Surrogate-model predictions

{"formula": "SiC", "case": "interstitially diffusing Cd in the +2 charge state, 3C", "xc": "surrogate r2SCAN", "hopping barrier for long-range diffusion [eV]": 1.98}